Rough figures, taken from calculations and perturbed at random

## HfO2 (space group Pca21), La_Hf-Zr_Hf complex
approximate HSE06 results
transition level for 0/-1 relative to the VBM: 0.84 eV

## rock-salt MgO, Li on Mg's site next to N on O's site
approximate HSE06 results
location of ε(+3/0) above the valence band edge: 1.18 eV

## wurtzite GaN, P substituting for N next to Sc on the Ga site
approximate HSE06 results
energy of the +1/0 transition above the valence band top: 0.55 eV

## HfZrO4 (space group Pc), interstitial H next to interstitial O, an ordered alloy
approximate HSE06 results
binding energy for H_i(+1) + O_i(+1) → H_i–O_i(+2): -0.1 eV

## α-quartz SiO2, H at an interstitial site adjacent to B substituting for Si
approximate HSE06 results
remark: B_Si–H_i(-2) is lower with its parts further apart; the host may rearrange around B_Si–H_i(-2)
energy released by the reaction B_Si(-1) + H_i(-1) → B_Si–H_i(-2): -1.16 eV

## C (space group Fd-3m), complex of Al at a C site and substitutional S on the C sublattice
approximate HSE06 results
binding energy (positive if they attract) (Al_C(-1) + S_C(0) → Al_C–S_C(-1)): 0.62 eV

## diamond cubic Si, C_Si substitution next to a Ni_i interstitial
approximate HSE06 results
fixed-charge binding energy for C_Si(0) + Ni_i(0) → C_Si–Ni_i(0): 0.15 eV

## cubic In2O3, N on O's site next to a vacancy of In
approximate HSE06 results
+2/0 level relative to the VBM: 2.21 eV

## α-Al2O3, complex of C occupying one Al site and substitutional Si on the Al site at nearest-neighbour separation
approximate HSE06 results
+2/+1 level relative to the VBM: 4.4 eV

## cubic Sc2O3 (space group Ia-3), Mg_Sc-Si_Sc complex
approximate HSE06 results
E_B (neutral): 4.51 eV

## zinc-blende ZnSe (space group F-43m), V_Zn-V_Zn pair
approximate HSE06 results
remark: v_Zn–v_Zn(0) can rearrange into a lower defect; the host may rearrange around v_Zn–v_Zn(0); v_Zn–v_Zn can rearrange into a lower defect; the host may rearrange around v_Zn(+1)
binding energy (positive if they attract) (Fermi level at the valence band's top): 1.39 eV

## fluorite CaF2, complex of an O atom occupying a F site and an extra, interstitial F atom
approximate HSE06 results
remark: O_F–F_i(-2) is lower with its parts further apart
binding energy (Fermi level at the conduction band's bottom): -0.32 eV

## zinc-blende CdTe, In_Cd + V_Cd complex in the -1 charge state
approximate HSE06 results
activation energy for migration (in all three dimensions): 1.06 eV

## 3C-SiC, B on C's site next to B on Si's site
approximate HSE06 results
binding energy (Fermi level at the conduction band's bottom): -0.2 eV

## Y2O3 (space group Ia-3), S migration by the vacancy mechanism, bixbyite, on O's site, paired with a vacancy of O, charge 0
approximate HSE06 results
remark: At the highest saddle the closed shell isn't the lowest electronic state
migration barrier (in all three dimensions): 2.59 eV

## AlN (space group P63mc), interstitial Ru carrying total charge +2, wurtzite
approximate r2SCAN results
migration barrier (within the (0 0 1) plane): 3.51 eV